Machine-learning estimates for known or invented materials (not simulated directly).

Formula & Symmetry & Case & Theory & Remark & Result \\
\hline
NbV$_{3}$Co$_{4}$Si$_{4}$ & P$\bar{4}$3m & carriers: electrons & ML-HSE06 with spin-orbit coupling where it matters, over all directions & - & electron effective mass m* 0.51 mₑ \\
ZnBe$_{4}$S$_{5}$ & P$\bar{1}$ & - & ML-r²SCAN & - & estimated E$_{gap}$ 3.47 eV \\
V$_{2}$Mo$_{2}$C$_{3}$(201) & C2/m & - & ML-r²SCAN & - & surface formation energy 2.23 J/m^2 \\
amorphous Al65Si22W13 oxynitride with 50% N & - & - & ML-r2SCAN+rVV10 & a learned potential made the glass & dens. 4.10 g/cm³ \\
W2B on AlP(001) & - & - & ML-r2SCAN with HSE06 band edges & this method failed a lab check & n-type Schottky barrier height 0.66 eV \\
interface of GaAs with In$_{0.5}$Ga$_{0.5}$As$_{0.6875}$P$_{0.3125}$ grown on GaAs(001) & - & - & ML-HSE06 with spin–orbit coupling & this method failed a lab check & ΔE$_{c}$ (In$_{0.5}$Ga$_{0.5}$As$_{0.6875}$P$_{0.3125}$ relative to GaAs) -0.19 eV \\
amorphous Zn80Ga10Ni6Ge4 oxide & - & - & ML-r2SCAN+rVV10 & a learned potential made the glass & dens. 5.43 g/cm³ \\
BiAgNd$_{2}$ & R3m & - & ML-r²SCAN & - & plasma frequency 2.27 eV \\